Estimates from a network trained on simulations (not simulated directly)

SiGe(001) contacted by MoAl5 by ML-r2SCAN with HSE06 band edges (remark: this method failed a lab check) => hole barrier 0.41 eV
diamond(110) contacted by InBi by ML-r2SCAN with HSE06 band edges (remark: this method failed a lab check) => hole barrier 1.15 eV
BeTe(001) contacted by NbGe2 by ML-r2SCAN with HSE06 band edges (remark: this method failed a lab check) => hole barrier 0.61 eV
AlAs(110) contacted by YPt2 by ML-r2SCAN with HSE06 band edges (remark: this method failed a lab check) => hole barrier 1.22 eV
Yb3Ge5 on ZnO(000-1) by ML-r2SCAN with HSE06 band edges (remark: this method failed a lab check) => hole barrier 2.47 eV
c-BN(110) contacted by ZrSi2 by ML-r2SCAN with HSE06 band edges (remark: this method failed a lab check) => hole barrier 3.06 eV
Cd2SeTe(110) contacted by ZrW2 by ML-r2SCAN with HSE06 band edges (remark: this method failed a lab check) => hole barrier 1.34 eV
Si(110) contacted by TaAl3, with Sc segregated at the interface by ML-r2SCAN with HSE06 band edges (remark: this method failed a lab check) => hole barrier 0.76 eV
GaSb(001) contacted by Mo2C by ML-r2SCAN with HSE06 band edges (remark: this method failed a lab check) => hole barrier 0.18 eV
CdTe(001) contacted by Cr3Si by ML-r2SCAN with HSE06 band edges (remark: this method failed a lab check) => hole barrier 0.80 eV
4H-SiC(0001) contacted by LaPb3 by ML-r2SCAN with HSE06 band edges (remark: this method failed a lab check) => hole barrier 1.88 eV
6H-SiC(000-1) contacted by ScIn3 by ML-r2SCAN with HSE06 band edges (remark: this method failed a lab check) => hole barrier 1.39 eV